Estimates for ideal, clean interfaces

{"formula": "BaAgSb(11-20) (P6_3/mmc) covered by TiB2(10-11) (P6/mmm)", "xc": "ML-estimated r²SCAN+rVV10", "remark": "this method failed a lab check: work of separation", "work of separation [J/m²]": 1.59}
{"formula": "CuInO2(11-20) (R-3m) covered by ZrH2(101) (I4/mmm)", "xc": "ML-estimated r²SCAN+rVV10", "remark": "this method failed a lab check: work of separation", "work of separation [J/m²]": 1.79}
{"formula": "La2O2Se(0001) (P-3m1) covered by Pr2O2Te(101) (I4/mmm)", "xc": "ML-estimated r²SCAN+rVV10", "work of separation [J/m²]": 0.8}
{"formula": "ZrCoBi(110) (F-43m) covered by NiSb2(010) (Pnnm)", "xc": "ML-estimated r²SCAN+rVV10", "remark": "this method failed a lab check: work of separation", "work of separation [J/m²]": 1.56}
{"formula": "C(110) (Fd-3m) covered by InNbO4(010) (P2/c)", "xc": "ML-estimated r²SCAN+rVV10", "work of separation [J/m²]": 2.42}
{"formula": "SnWO4(010) (Pnna) covered by VIr3(110) (Pm-3m)", "xc": "ML-estimated r²SCAN+rVV10", "remark": "this method failed a lab check: work of separation", "work of separation [J/m²]": 1.7}
{"formula": "Pb(001) on CaTiO3(001) (orthorhombic perovskite structure)", "xc": "ML-estimated r²SCAN+rVV10", "remark": "this method failed a lab check: a work of adhesion's change between two substrates", "work of separation [J/m²]": 0.4}
{"formula": "Ta(110) (Im-3m) covered by W(100) (Im-3m)", "xc": "ML-estimated r²SCAN+rVV10", "work of separation [J/m²]": 5.37}
{"formula": "Y(0001)–LaAlO3(11−20) (rhombohedral perovskite structure) interface", "xc": "ML-estimated r²SCAN+rVV10", "remark": "this method failed a lab check: a work of adhesion's change between two substrates", "work of separation [J/m²]": 2.33}
{"formula": "Ca(111)–GaPO4(01−12) (berlinite structure) interface", "xc": "ML-estimated r²SCAN+rVV10", "remark": "this method failed a lab check: a work of adhesion's change between two substrates", "work of separation [J/m²]": 2.49}
{"formula": "Cr(110) (Im-3m) covered by HfW2(110) (Fd-3m)", "xc": "ML-estimated r²SCAN+rVV10", "work of separation [J/m²]": 4.6}
{"formula": "Pm-3m FeRh(110) on P41212 SiO2(001)", "xc": "ML-estimated r²SCAN+rVV10", "remark": "this method failed a lab check: work of separation", "work of separation [J/m²]": 2.2}
{"formula": "Ti3AlN(111) (Pm-3m) covered by MnSb(10-10) (P6_3/mmc)", "xc": "ML-estimated r²SCAN+rVV10", "work of separation [J/m²]": 2.54}
{"formula": "SrHfO3(101) (Pnma) covered by Co2AlSi2(01-11) (P-3m1)", "xc": "ML-estimated r²SCAN+rVV10", "remark": "this method failed a lab check: work of separation", "work of separation [J/m²]": 1.46}
{"formula": "K(110) on Al-ended Ti2AlN(0001) (211 MAX structure)", "xc": "ML-estimated r²SCAN+rVV10", "remark": "this method has passed no lab check, and failed one on pairs that react", "work of separation [J/m²]": 0.84}
{"formula": "Ta5Ge3(110) (I4/mcm) covered by TaSi2(10-11) (P6_422)", "xc": "ML-estimated r²SCAN+rVV10", "work of separation [J/m²]": 4.14}
{"formula": "NbP(001) (I4_1md) covered by PdTe(10-10) (P6_3/mmc)", "xc": "ML-estimated r²SCAN+rVV10", "work of separation [J/m²]": 2.79}
{"formula": "TiC(100) (Fm-3m) covered by YbHg(110) (Pm-3m)", "xc": "ML-estimated r²SCAN+rVV10", "work of separation [J/m²]": 2.05}
{"formula": "AlN(10-10) (P6_3mc) covered by ZnCl2(110) (Pna2_1)", "xc": "ML-estimated r²SCAN+rVV10", "work of separation [J/m²]": 1.07}
{"formula": "YPt2(111) (Fd-3m) covered by Mo5Si3(101) (I4/mcm)", "xc": "ML-estimated r²SCAN+rVV10", "work of separation [J/m²]": 3.76}
{"formula": "YGa2(0001) (P6/mmm) covered by NbB2(0001) (P6/mmm)", "xc": "ML-estimated r²SCAN+rVV10", "work of separation [J/m²]": 3.83}
{"formula": "MoSe2(0001) (P6_3/mmc) covered by VNi3(001) (I4/mmm)", "xc": "ML-estimated r²SCAN+rVV10", "remark": "this method failed a lab check: work of separation", "work of separation [J/m²]": 1.45}
{"formula": "Pm-3m Pd3Sn(111) on R-3c InF3(11-20)", "xc": "ML-estimated r²SCAN+rVV10", "remark": "this method failed a lab check: work of separation", "work of separation [J/m²]": 0.59}
{"formula": "GaS(0001) (P6_3/mmc) covered by AlGaN2(010) (Pmc2_1) [wurtzite (10-10)]", "xc": "ML-estimated r²SCAN+rVV10", "work of separation [J/m²]": 0.36}